These calculated values have been blurred a little, so none is exact

At the approximate hybrid DFT (HSE06) level, Ti interstitial migration in wurtzite beryllium oxide (q=+2, unpaired electrons: 2) shows a migration barrier in the (0 0 1) plane of 1.27 eV.
At the approximate DFT (r2SCAN) level, vanadium interstitial migration in rutile germanium dioxide (q=+3, unpaired electrons: 2) shows a migration energy (Em) parallel to [0 0 1] of 0.61 eV.
At the approximate DFT (r2SCAN) level, Fe interstitial migration in bixbyite yttrium oxide (q=0, unpaired electrons: 2) shows a 3D migration energy barrier Em of 0.96 eV.
At the approximate hybrid DFT (HSE06) level, Cl interstitial migration in zinc-blende gallium phosphide (q=-1) shows a 3D migration energy barrier Em of 0.54 eV.
According to approximate DFT (r2SCAN), Na migration by the interstitial mechanism in SrTiO3 (I4/mcm) (tetragonal, charge +1) has a 3D migration energy barrier Em of 0.56 eV.
At the approximate DFT (r2SCAN) level, V_Al-mediated Mg_Al diffusion in corundum alumina (q=-4) (remark: 1 of the search's elastic bands or relaxations gave no result, which could hide a lower path; The guest and the vacancy have formal charges of one sign, so they may repel, and be kept together only by the definition) shows a migration barrier in the (0 0 1) plane of 2.5 eV.
At the approximate DFT (r2SCAN) level, N interstitial migration in monoclinic zirconia (q=+3) shows a migration barrier in the (1 0 0) plane of 1.69 eV.
According to approximate DFT (r2SCAN), Ar migration by the interstitial mechanism in GaN (P63mc) (wurtzite, charge 0) has a migration barrier in the (0 0 1) plane of 0.8 eV.